amorphous As34S5Se47Sb14 | ML-r2SCAN+D3 (remark: a learned potential made the glass) | formation energy per atom (ΔE_f): -0.06 eV atom⁻¹
amorphous Si14S66As20 | ML-r2SCAN+D3 (remark: a learned potential made the glass) | formation energy per atom (ΔE_f): -0.25 eV atom⁻¹
Mg₂₆.₈Sr₁₄.₁Ti₆.₁O₅₃.₁ glass | ML-r²SCAN (remark: a learned potential made the glass) | formation energy per atom (ΔE_f): -2.91 eV atom⁻¹
GeTeSe glass (atomic ratio Ge:Te:Se = 35:48:17) | ML-r2SCAN+D3 (remark: a learned potential made the glass) | formation energy per atom (ΔE_f): 0.00 eV atom⁻¹
Al₂₁.₆Si₈.₆Ta₅.₈O₆₄ glass | ML-r²SCAN (remark: a learned potential made the glass) | formation energy per atom (ΔE_f): -3.03 eV atom⁻¹
Si₂₂.₇₅La₆.₉₇Sr₆.₂₄Al₀.₇₃O₆₃.₃ glass | ML-r²SCAN (remark: a learned potential made the glass) | formation energy per atom (ΔE_f): -3.18 eV atom⁻¹
Si₁₇.₈Mg₁₀.₈Al₁₀O₆₁.₄ glass | ML-r²SCAN (remark: a learned potential made the glass) | formation energy per atom (ΔE_f): -2.97 eV atom⁻¹
Si₂₅.₁Mg₁₅.₄O₄₇.₆N₁₁.₉ glass | ML-r²SCAN (remark: a learned potential made the glass) | formation energy per atom (ΔE_f): -2.51 eV atom⁻¹